Surrogate-model predictions

surrogate r²SCAN+rVV10 gives TiGa<sub>3</sub> (001) [I4/mmm] grown on PdCu<sub>3</sub> (100) [Pm-3m] an interfacial work of separation of 3.91 J m-2.
surrogate r²SCAN+rVV10 gives Mo (100) [Im-3m] grown on Rb<sub>2</sub>Se (110) [Fm-3m] (remark: this method failed a lab check: work of separation) an interfacial work of separation of 1.03 J m-2.
surrogate r²SCAN+rVV10 gives Nb<sub>3</sub>Al<sub>2</sub>C (110) [P4<sub>1</sub>32] grown on InP (110) [F-43m] (remark: this method failed a lab check: work of separation) an interfacial work of separation of 2.27 J m-2.
surrogate r²SCAN+rVV10 gives LaSF (101) [P4/nmm] grown on Si (100) [Fd-3m] an interfacial work of separation of 1.54 J m-2.
surrogate r²SCAN+rVV10 predicts that Rh (111) [Fm-3m] grown on Zr<sub>3</sub>GeO<sub>8</sub> (101) [I-42m] (remark: this method failed a lab check: work of separation) has an interfacial work of separation of 1.56 J m-2.
surrogate r²SCAN+rVV10 predicts that ZrMo<sub>2</sub> (111) [Fd-3m] grown on 4H SiC (0001)A (remark: this method failed a lab check: work of separation) has an interfacial work of separation of 5.4 J m-2.
surrogate r²SCAN+rVV10 gives Re(0001) on SiC(110) (zinc blende structure) (remark: this method failed its lab check) an interfacial work of separation of 4 J m-2.
surrogate r²SCAN+rVV10 gives Pd<sub>2</sub>Ge (10-10) [P-62m] grown on Sr (10-11) [P6<sub>3</sub>/mmc] an interfacial work of separation of 2.21 J m-2.
surrogate r²SCAN+rVV10 predicts that LuS (100) [Fm-3m] grown on RhSi (100) [P2<sub>1</sub>3] has an interfacial work of separation of 2.18 J m-2.
surrogate r²SCAN+rVV10 gives Co<sub>2</sub>FeSi (110) [Fm-3m] grown on CaS (100) [Fm-3m] (remark: this method failed a lab check: work of separation) an interfacial work of separation of 1.05 J m-2.
surrogate r²SCAN+rVV10 predicts that TiAl (101)/WB (110) (remark: this method has passed no lab check, and failed one on pairs that react) has an interfacial work of separation of 3.81 J m-2.
surrogate r²SCAN+rVV10 predicts that CdZnTe<sub>2</sub> (001) [P-4m2] [zincblende (100)] grown on BaS (100) [Fm-3m] has an interfacial work of separation of 0.68 J m-2.
surrogate r²SCAN+rVV10 gives Pt (100) [Fm-3m] grown on VTc (100) [Pm-3m] an interfacial work of separation of 5.91 J m-2.
surrogate r²SCAN+rVV10 predicts that CdTe (110) [F-43m] grown on Ca<sub>3</sub>WO<sub>6</sub> (10-1) [P2<sub>1</sub>/c] has an interfacial work of separation of 0.52 J m-2.
surrogate r²SCAN+rVV10 gives Na (110) [Im-3m] grown on TaB (001) [Cmcm] an interfacial work of separation of 1.33 J m-2.
surrogate r²SCAN+rVV10 predicts that MgGeP<sub>2</sub> (110) [I-42d] grown on Cu<sub>2</sub>HgGeS<sub>4</sub> (110) [I-42m] has an interfacial work of separation of 1.02 J m-2.
surrogate r²SCAN+rVV10 gives PbSe (100) [Fm-3m] grown on HoNiSb (110) [F-43m] an interfacial work of separation of 1.2 J m-2.
surrogate r²SCAN+rVV10 gives Pb (100) [Fm-3m] grown on Ba<sub>2</sub>ZnBi<sub>2</sub> (010) [Ibam] (remark: this method failed a lab check: work of separation) an interfacial work of separation of 0.71 J m-2.
surrogate r²SCAN+rVV10 gives YPt<sub>3</sub> (100) [Pm-3m] grown on Co<sub>2</sub>MnSi (110) [Fm-3m] an interfacial work of separation of 4.02 J m-2.
surrogate r²SCAN+rVV10 gives K (110)/NaTaO<sub>3</sub> (120) (remark: this method failed a lab check: a work of adhesion's change between two substrates) an interfacial work of separation of 0.78 J m-2.
surrogate r²SCAN+rVV10 gives Ag (100) [Fm-3m] grown on Ba<sub>2</sub>ZrS<sub>4</sub> (001) [I4/mmm] (remark: this method failed a lab check: work of separation) an interfacial work of separation of 0.81 J m-2.
surrogate r²SCAN+rVV10 predicts that TiAl (101)/NbO (110) (remark: this method has passed no lab check, and failed one on pairs that react) has an interfacial work of separation of 3.19 J m-2.
surrogate r²SCAN+rVV10 predicts that LaCd (110) [Pm-3m] grown on Ga<sub>2</sub>AsP (100) [P-4m2] [zincblende (110)] (remark: this method failed a lab check: work of separation) has an interfacial work of separation of 2.13 J m-2.
surrogate r²SCAN+rVV10 predicts that Fe(110) on PbO(001) (litharge structure) (remark: this method failed a lab check: a work of adhesion's change between two substrates) has an interfacial work of separation of 1.08 J m-2.